These calculated values have been blurred a little, so none is exact.

Estimated E_bind for neutral defects (energy released on pairing) for the complex formed by interstitial nitrogen and interstitial nitrogen in m-hafnium(IV) oxide (remark: N_i can rearrange into a lower defect) (approximate hybrid DFT (HSE06)): about 3.08 eV.
Note that the approximate r2SCAN+rVV10 with HSE06 band edges conduction band offset (PtSeS relative to HfSeS) for 1L-PtSeS/1L-HfSeS is 0.4 eV.
Approximate DFT (r2SCAN) ε(1+/2+) − Ev for the complex formed by a titanium-on-zirconium substitution and an oxygen vacancy in monoclinic zirconium(IV) oxide (P2_1/c, No. 14): 2.7 eV.
Property: interfacial segregation energy relative to bulk Si0.75Ge0.25; system: Zn_Ge or Zn_Si at the Si0.75Ge0.25/Si(110) interface (2D concentration of 1.19×10¹⁴ atoms per cm²) (remark: the alloy is an ordered stand-in); approximate DFT (r2SCAN) value: 0.06 eV.
Result for PbSe(100) (Fm-3m)/AgSbF6(100) (Ia-3), approximate r2SCAN+rVV10 with HSE06 band edges level, conduction band offset (PbSe relative to AgSbF6): 0.20 eV.
With exchange and correlation described by approximate DFT (r2SCAN), the unrelaxed work of separation for the crystalline V3ScN4/a-Al2O3 interface (remark: a learned potential made the glass) is 1.8 J/m^2.
Turning to chromium in titanium at 450 K, the approximate DFT (r2SCAN) segregation free energy at grain boundaries (ΔF_seg) amounts to about -0.4 eV.
